{"formula": "single-layer TiS₃ in contact with Ir (111)", "xc": "ML-r²SCAN+rVV10 with HSE06 band edges", "remark": "this method failed a lab check", "n-type Schottky barrier [eV]": 0.16}
{"formula": "single-layer BiOI in contact with Sn (101)", "xc": "ML-r²SCAN+rVV10 with HSE06 band edges", "remark": "this method failed a lab check", "n-type Schottky barrier [eV]": -0.37}
{"formula": "monolayer MoTe2 on Ni(100)", "xc": "ML-r²SCAN+rVV10 with HSE06 band edges", "remark": "this method failed a lab check", "n-type Schottky barrier [eV]": 0.71}
{"formula": "monolayer α-In2Se3 (octahedral In down) on Mg(0001)", "xc": "ML-r²SCAN+rVV10 with HSE06 band edges", "remark": "this method failed a lab check", "n-type Schottky barrier [eV]": -0.30}
{"formula": "single-layer PtS₂ in contact with Ta (111)", "xc": "ML-r²SCAN+rVV10 with HSE06 band edges", "remark": "this method failed a lab check", "n-type Schottky barrier [eV]": 2.06}
{"formula": "single-layer GaTe in contact with NiSi₂ (110)", "xc": "ML-r²SCAN+rVV10 with HSE06 band edges", "remark": "this method failed a lab check", "n-type Schottky barrier [eV]": 0.86}
{"formula": "single-layer MoSSe (S side down) in contact with Cd (101̄0)", "xc": "ML-r²SCAN+rVV10 with HSE06 band edges", "remark": "this method failed a lab check", "n-type Schottky barrier [eV]": 0.27}
{"formula": "single-layer GaSe in contact with Mo (110)", "xc": "ML-r²SCAN+rVV10 with HSE06 band edges", "remark": "this method failed a lab check", "n-type Schottky barrier [eV]": 0.95}
{"formula": "single-layer BiOCl in contact with IrO₂ (110)", "xc": "ML-r²SCAN+rVV10 with HSE06 band edges", "remark": "this method failed a lab check", "n-type Schottky barrier [eV]": 0.33}
{"formula": "single-layer TiS₃ in contact with Ir (100)", "xc": "ML-r²SCAN+rVV10 with HSE06 band edges", "remark": "this method failed a lab check", "n-type Schottky barrier [eV]": 0.07}
{"formula": "single-layer α-In₂Se₃ (octahedral In down) in contact with HfTe₂", "xc": "ML-r²SCAN+rVV10 with HSE06 band edges", "remark": "this method failed a lab check", "n-type Schottky barrier [eV]": -0.16}
{"formula": "single-layer ZrS₂ in contact with TiSe₂", "xc": "ML-r²SCAN+rVV10 with HSE06 band edges", "remark": "this method failed a lab check", "n-type Schottky barrier [eV]": 0.48}
{"formula": "single-layer arsenene in contact with Ni (100)", "xc": "ML-r²SCAN+rVV10 with HSE06 band edges", "remark": "this method failed a lab check", "n-type Schottky barrier [eV]": 0.92}
{"formula": "single-layer ZrSe₃ in contact with Pd (111)", "xc": "ML-r²SCAN+rVV10 with HSE06 band edges", "remark": "this method failed a lab check", "n-type Schottky barrier [eV]": 0.36}
{"formula": "single-layer WSi₂N₄ in contact with NbN (100)", "xc": "ML-r²SCAN+rVV10 with HSE06 band edges", "remark": "this method failed a lab check", "n-type Schottky barrier [eV]": 0.07}
{"formula": "single-layer GaTe in contact with Co (0001)", "xc": "ML-r²SCAN+rVV10 with HSE06 band edges", "remark": "this method failed a lab check", "n-type Schottky barrier [eV]": 0.57}